Learned estimates of DFT results for known or invented materials (not simulated directly):

We ran ML-r²SCAN on Na₂ClF (P4/nmm) and found that its ΔH_f is -2.5 eV/atom. When Si-Y-Al-O-N glass (cation ratio Si:Y:Al = 67:25:8, N/(N+O) = 0.13) is calculated with ML-r2SCAN with HSE06's shift (remark: a learned potential made the glass; this method failed a lab check), the estimated Tauc-plot optical bandgap is 5.6 eV. When Sc₀.₇Si₀.₃O₁.₆₅ deposited on 1L MoTe₂ is calculated with ML-r2SCAN with hybrid band edges (remark: a learned potential made the glass; this method failed a lab check), the conduction band discontinuity (insulator minus the semiconductor) is 2.1 eV. When Pt2Te3 on β-Ga2O3(001) is calculated with ML-r²SCAN, the areal energy density of the interface is 1.5 J m-2. We ran ML-r2SCAN+rVV10 on Na(110) on Nb₂C(011̄1) (anti-CdI2 structure) (remark: this method failed a lab check) and found that its work of separation (WoS) is 1.1 J m-2. We ran ML-r²SCAN on SRO (C2/c) (at 300 K) and found that its κ_lat without phonon-isotope scattering is 3.1 W/(m K). When the monoclinic HfZrO₄(001) [ferroelectric hafnia (100)]/ZnAl₂O₄(100) interface, lattice match 4 is calculated with ML-r2SCAN+rVV10 (remark: this method failed a lab check), the work of interfacial separation is 3.3 J m-2. When the interface of LaAl₀.₅Sc₀.₅O₃ with SrTiO₃, pseudomorphic on NaTa₀.₇₅Nb₀.₂₅O₃(001) is calculated with an ML model of a dielectric-dependent hybrid+SOC (remark: this method failed a lab check), the valence-band edge of the first layer above that of the second layer is -0.3 eV. When 1L α-In₂Se₃ (octahedral In down)/Au(111) is calculated with ML-r2SCAN+rVV10, the unrelaxed work of separation W_sep is 0.7 J m-2. When a neutral V_Al center in Ag₂GaAlTe₄ (I4̄) (Al-rich) is calculated with ML-r2SCAN+rVV10, the defect formation energy is 2.9 eV. We ran ML-r²SCAN on RbK₂ScV₂O₈ (I4/mmm) and found that its effective mass (holes) is 4 mₑ. When Ca₃Fe₂TiO₈ (P2₁) is calculated with ML-r2SCAN+U, the B_0 is 151 GPa.